Estimated by a model fitted to DFT

Compound; Symmetry; Case; Functional; Binding energy for E_F pinned at the valence band's top [eV]
zinc-blende GaAs; F-43m; Y at a site normally held by Ga next to Si at a site normally held by Ga; ML-estimated HSE06; 0.08